These notes report only estimates from a machine-learned model of what the named methods would give, not calculations or measurements. Some random noise has been added.

The work of separation after relaxation for the Rh (111)-on-O-terminated PtCoO2 (0001) interface carrying S at an areal density of 14.6 nm^-2 (remark: not checked against measurements), according to surrogate r2SCAN meta-GGA, is about 0.5 J/m^2.
We consider the Bi–Pd complex (Bi_N–Pd_Si) in beta-N4Si3, for which the surrogate HSE06 hybrid DFT pair binding energy for neutral defects (> 0 is attractive) is 4.8 eV.
Our surrogate r2SCAN+rVV10 estimate of the relaxed interfacial work of separation for In (101) on SrO (001) with 4.2 Al atoms per square nanometre trapped beneath the film (remark: this method failed a lab check: a work of adhesion's change between two substrates) is about 1.2 J/m^2.
The predicted relaxed work of separation for an overlayer of Au (111) on YOF (0001) with a sheet density of 1.0e15 C atoms per cm² at the buried interface (remark: not checked against measurements), using surrogate r2SCAN meta-GGA, is 0.03 J/m^2.
Checked the surrogate r2SCAN+rVV10 relaxed work of separation (impurity left on the energetically preferred surface) for a layer of Pd (001) on a substrate of InTaO4 (-111) with 3.5 Mg atoms per square nanometre sandwiched between them (remark: this method failed a lab check: a work of adhesion's change between two substrates) and got 1.7 J/m^2.
The surrogate HSE06 hybrid DFT data give the interstitial trapping energy (energy before capture minus energy after, neutral charge states throughout) for the vacancy-dopant cluster BeV in diamond cubic silicon (#227) after capturing Mo at an interstitial site as about 2.9 eV.
The surrogate r2SCAN meta-GGA prediction for the best-site segregation energy of the N_Si substitutional defect at an interface site in the WSi2/SiGe (100) stack (remark: an idealized interface) is -1.4 eV.
The work of separation (relaxed, with the impurity staying on whichever surface gives the lower energy) that surrogate r2SCAN+rVV10 assigns to Au (001) on V-terminated VB2 (0001) with Cl at 7.6 atoms per nm² where the two meet (remark: this method has passed no lab check, and failed one on pairs that react) is 0.6 J/m^2.
With the surrogate HSE06 hybrid DFT functional, the association energy (positive = bound) for neutral pair from neutral constituents for the selenium–chlorine complex (Se_Si–Clᵢ) in elemental silicon (Si) works out to 1.5 eV.
The surrogate HSE06 hybrid DFT binding energy E$_b$ (neutral pair from neutral constituents, energy released on pairing) for the complex formed by a substitutional Mn impurity at the Si site and a substitutional Cr impurity at the Si site (Mn$_\text{Si}$–Cr$_\text{Si}$) in zinc-blende GeSi (an ordered alloy) is 0.66 eV.
At the surrogate HSE06 hybrid DFT level, the binding energy Eb (neutral pair from neutral constituents, positive if bound) for a titanium–hydrogen defect pair (Ti_Ge–H_i) in diamond-cubic germanium is about 1.4 eV.
In the surrogate r2SCAN meta-GGA description of the Zr_i defect at the interface of Tl (hcp) on SiGe (110) (remark: an idealized interface), the segregation energy (dopant energy at the best interface site minus that inside the semiconductor) is -1.5 eV.
The surrogate HSE06 hybrid DFT data give the E_b (neutral pair from neutral constituents, energy cost of separating the pair) for an In-on-Ga substitution adjacent to a Se-on-P substitution in GaP as 0.61 eV.
With the surrogate r2SCAN meta-GGA functional, the segregation energy for the Ge_Si substitutional defect at the boundary between Si (111) and a film of TiOs (relaxed from COD 1537945) (remark: an idealized interface) works out to about -0.1 eV.
Turning to the Sn (100)/SnO (001) boundary decorated with 7.0 atoms/nm² of F (remark: not checked against measurements), the surrogate r2SCAN meta-GGA film-substrate work of separation (including relaxation, with the impurity remaining on the surface where it is more stable) amounts to 0.1 J/m^2.
